None of the values below was calculated or measured; each is a machine-learned estimate of what the named method would yield. Some random noise has been added.

Note that the ML-predicted HSE06 binding energy for neutral pair from neutral constituents (positive = bound) for Re on Si's site next to Sc on Si's site in Si2N2O (Cmc21) is 1.6 eV.
Evaluating the complex binding energy (energy cost of separating the pair) for neutral defects for a substitutional hydrogen dopant neighboring a substitutional nickel dopant (HSi–NiSi) in diamond cubic silicon (Fd-3m, cubic) with ML-predicted HSE06 gives 1.88 eV.
Property: bulk-to-interface segregation energy; system: the Mo₃Ge/Si (001) heterointerface hosting one Ru atom in an interstitial position (remark: an idealized interface); ML-predicted r2SCAN value: about -2.8 eV.
Result for an Y substitutional next to F at an interstitial site (Y_Ge–F_i) in α-Ge, ML-predicted HSE06 level, binding energy (isolated defects minus complex) for neutral defects: 1.8 eV.
Evaluating the segregation energy (energy change on moving the dopant from inside the semiconductor to its most stable interface site) for Ge occupying one Si site at the interface that Si (001) forms with ScPd₂Ga (remark: an idealized interface) with ML-predicted r2SCAN gives 0.0 eV.
For a system consisting of interstitial Pt sitting between the VN film and the Si (111) surface (remark: an idealized interface), the ML-predicted r2SCAN bulk-to-interface transfer energy (dopant energy at the best interface site minus that in the semiconductor) is -1.1 eV.
Applied to Au on Y's site next to interstitial Li in cubic Y2O3 (Ia-3), ML-predicted HSE06 gives the binding energy for neutral pair from neutral constituents (positive = bound) as 5.6 eV.
With the ML-predicted r2SCAN functional, the work of separation for TiN (001) in contact with Si-terminated V₃Si (111) (A15 type) across an interface containing Cl at 0.19 monolayer coverage (remark: not checked against measurements) works out to about 0.1 J/m2.
ML-predicted HSE06 pair binding energy (neutral defects, > 0 is attractive) for the complex formed by a barium-on-silicon substitution and a copper-on-silicon substitution (BaSi–CuSi) in zincblende Si₀.₅Ge₀.₅ (No. 216, compositionally ordered alloy): 1.3 eV.
The value we adopt for the ML-predicted HSE06 pair binding energy (neutral defects, energy released on pairing) of a defect pair of a substitutional O impurity at the Ge site and a substitutional Sr impurity at the Ge site in zincblende Si₀.₅Ge₀.₅ (F4̄3m, modeled as an ordered alloy) is 3.2 eV.
Checked the ML-predicted r2SCAN interfacial dopant segregation energy for the Hf₅Ge₃/Si (001) interface with Sb on a host lattice site (remark: an idealized interface) and got -0.59 eV.
The ML-predicted HSE06 association energy (positive = bound) for neutral pair from neutral constituents for interstitial Ag next to interstitial Al in diamond-cubic Ge (Fd-3m) is 1.2 eV.
